# Approximate values from a learned model for real and hypothetical materials (not calculations)

compound & symmetry & functional & k-linear spin-splitting coefficient of the valence band [eV Å] \\
\hline
Rb$_{2}$Al$_{2}$P$_{2}$O$_{7}$ & P$\bar{3}$m1, trigonal & ML-r2SCAN + SOC & 0.0000 \\